Estimates for ideal, clean interfaces

Pa-3 PdAs2(110) on Fd-3m ZnGa2O4(110)
functional: ML-predicted r2SCAN+rVV10
remark: this method failed a lab check: work of separation
interface separation energy: 1.16 J/m^2